Neural-network predictions for materials that may not exist.

We ran ML-r²SCAN on La3Mg3Rh2Au in P-62m (remark: probably metallic, and in good metals electrons carry most of the heat) and found that its κL,min is 0.51 W m-1 K-1.
We ran ML-r²SCAN on Y2PdZn3Si4 in P-4m2, no. 115 (remark: probably metallic, and in good metals electrons carry most of the heat) and found that its κL,min is 0.9 W m-1 K-1.
When Mn4SF8 in Amm2 is calculated with ML-r2SCAN+U, the κL,min is 0.8 W m-1 K-1.
We ran ML-r²SCAN on Nb3VMn4 in P4/mmm, no. 123 (remark: probably metallic, and in good metals electrons carry most of the heat) and found that its κL,min is 1.1 W m-1 K-1.
We ran ML-r²SCAN on La3MgAg4 in P4/mmm (remark: probably metallic, and in good metals electrons carry most of the heat) and found that its κL,min is 0.38 W m-1 K-1.
We ran ML-r²SCAN on Ca8MgAl2Sn2 in Cmmm (remark: probably metallic, and in good metals electrons carry most of the heat) and found that its κL,min is 0.57 W m-1 K-1.
We ran ML-r²SCAN on Hf3NiRhPdAl3 in P-6, no. 174 (remark: probably metallic, and in good metals electrons carry most of the heat) and found that its κL,min is 0.9 W m-1 K-1.
When antifluorite Na2O is calculated with ML-r²SCAN, the κL,min is 1.3 W m-1 K-1.
When Ba2Ru3PtAg4 in P-4m2 is calculated with ML-r²SCAN (remark: probably metallic, and in good metals electrons carry most of the heat), the κL,min is 0.49 W m-1 K-1.
We ran ML-r²SCAN on YNb2N4 in Cmcm (remark: probably metallic, and in good metals electrons carry most of the heat) and found that its κL,min is 1.9 W m-1 K-1.
When HfZn4Hg in C2/m, no. 12 is calculated with ML-r²SCAN (remark: probably metallic, and in good metals electrons carry most of the heat), the κL,min is 0.64 W m-1 K-1.
We ran ML-r²SCAN on PbIBr2 in C2/m, no. 12 and found that its κL,min is 0.20 W m-1 K-1.
When In5Hf in Cmmm is calculated with ML-r²SCAN (remark: probably metallic, and in good metals electrons carry most of the heat), the κL,min is 0.37 W m-1 K-1.
When LiB3O5 in C2/c, no. 15 is calculated with ML-r²SCAN, the κL,min is 2.3 W m-1 K-1.
When Na5(CN2)3 in Im-3m, no. 229 is calculated with ML-r²SCAN (remark: probably metallic, and in good metals electrons carry most of the heat), the κL,min is 1.3 W m-1 K-1.
When SrPdPtIn5 in P-4m2, no. 115 is calculated with ML-r²SCAN (remark: probably metallic, and in good metals electrons carry most of the heat), the κL,min is 0.48 W m-1 K-1.
When TlSb2Se4 in R-3m, no. 166 is calculated with ML-r2SCAN+rVV10 (remark: probably metallic, and in good metals electrons carry most of the heat), the κL,min is 0.35 W m-1 K-1.
When Nb5Al2C3 in R-3m is calculated with ML-r²SCAN (remark: probably metallic, and in good metals electrons carry most of the heat), the κL,min is 1.6 W m-1 K-1.
We ran ML-r²SCAN on LiMgSe2 in R-3m, no. 166 (remark: probably metallic, and in good metals electrons carry most of the heat) and found that its κL,min is 0.71 W m-1 K-1.
We ran ML-r²SCAN on Sc3CrSn4 in P4/mmm, no. 123 (remark: probably metallic, and in good metals electrons carry most of the heat) and found that its κL,min is 0.67 W m-1 K-1.
When La2AgAu3Ge4 in P-4m2, no. 115 is calculated with ML-r²SCAN (remark: probably metallic, and in good metals electrons carry most of the heat), the κL,min is 0.54 W m-1 K-1.
When CaPt2CoAu in I-4m2 is calculated with ML-r²SCAN (remark: probably metallic, and in good metals electrons carry most of the heat), the κL,min is 0.59 W m-1 K-1.
We ran ML-r²SCAN on MgTiZn4SnMo2Pt in Pmm2, no. 25 (remark: probably metallic, and in good metals electrons carry most of the heat) and found that its κL,min is 1.0 W m-1 K-1.
When TiNiPdGa in P6_3/mmc, no. 194 is calculated with ML-r²SCAN (remark: probably metallic, and in good metals electrons carry most of the heat), the κL,min is 1.0 W m-1 K-1.
When Hf32Te8Se21S3 in P2/m, no. 10 is calculated with ML-r²SCAN (remark: probably metallic, and in good metals electrons carry most of the heat), the κL,min is 0.59 W m-1 K-1.
We ran ML-r²SCAN on TaRh5Ba4 in P4/mmm, no. 123 (remark: probably metallic, and in good metals electrons carry most of the heat) and found that its κL,min is 0.41 W m-1 K-1.
We ran ML-r2SCAN+rVV10 on SrCu2Zn3 in Cmcm, no. 63 (remark: probably metallic, and in good metals electrons carry most of the heat) and found that its κL,min is 0.68 W m-1 K-1.
When BaMgZnSi2 in I-4m2, no. 119 is calculated with ML-r²SCAN (remark: probably metallic, and in good metals electrons carry most of the heat), the κL,min is 0.8 W m-1 K-1.
We ran ML-r2SCAN+rVV10 on K2CuVSe4 in Fddd and found that its κL,min is 0.40 W m-1 K-1.
We ran ML-r²SCAN on Na4Ti5O12 in P-3m1, no. 164 and found that its κL,min is 1.7 W m-1 K-1.
We ran ML-r²SCAN on Fe5Cu22Pd7Pt20 in P6/mmm, no. 191 (remark: probably metallic, and in good metals electrons carry most of the heat) and found that its κL,min is 0.9 W m-1 K-1.
When W2FeRhN in P31m is calculated with ML-r²SCAN (remark: probably metallic, and in good metals electrons carry most of the heat), the κL,min is 1.2 W m-1 K-1.